Surrogate-model predictions

Crystal, Method, Ideal work of separation [J/m^2]
P63/mmc Ta3AlC2(0001) on P63/mmc Dy(10-10), surrogate r2SCAN+rVV10, 3.3
PdGe(111) deposited on Re(101̄1), surrogate r2SCAN+rVV10, 3.9